Surrogate-model predictions

Pmmn TaNi3(001) on R-3m Ca2AsI(0001); ML-r2SCAN+rVV10 (remark: this method failed a lab check: work of separation); work per unit area to separate the interface into two free surfaces: 0.6 J/m²
Pd(111) on a SrH2(001) substrate; ML-r2SCAN+rVV10 (remark: this method failed a lab check: work of separation); work per unit area to separate the interface into two free surfaces: 2.12 J/m²
P-6m2 TaN(11-20) on P2/c ZnWO4(010); ML-r2SCAN+rVV10 (remark: this method failed a lab check: work of separation); work per unit area to separate the interface into two free surfaces: 2.38 J/m²
Co2Si(001) on a Hf(10-11) substrate; ML-r2SCAN+rVV10; work per unit area to separate the interface into two free surfaces: 4.54 J/m²
Fm-3m Pd(110) on Cmcm YSi(111); ML-r2SCAN+rVV10; work per unit area to separate the interface into two free surfaces: 3.89 J/m²
ZrGe2(010) on a LaCd(100) substrate; ML-r2SCAN+rVV10; work per unit area to separate the interface into two free surfaces: 3.34 J/m²
TiSe(10-10) on a TmAu(100) substrate; ML-r2SCAN+rVV10; work per unit area to separate the interface into two free surfaces: 2.13 J/m²
SrO(100) on a Ba2HfS4(001) substrate; ML-r2SCAN+rVV10; work per unit area to separate the interface into two free surfaces: 0.68 J/m²
GeO2(110) (rutile structure) covered by Ce(111); ML-r2SCAN+rVV10 (remark: this method failed a lab check: a work of adhesion's change between two substrates); reversible work per unit area to separate the interface into two free surfaces: 2.59 J/m²
YCu5(10-10) on an Ir2Si(100) substrate; ML-r2SCAN+rVV10; work per unit area to separate the interface into two free surfaces: 4.41 J/m²
Pc Ag2ZnSiO4(010) on Cmc21 Gd3GaO6(110); ML-r2SCAN+rVV10; work per unit area to separate the interface into two free surfaces: 1.86 J/m²
Pnnm Ti2Se(010) on P-3m1 Er2O2Se(0001); ML-r2SCAN+rVV10 (remark: this method failed a lab check: work of separation); work per unit area to separate the interface into two free surfaces: 1.86 J/m²